Estimates, from a fitted model

ML-estimated refractive index of AgGa0.73In0.27S2 is 2.5 at RT.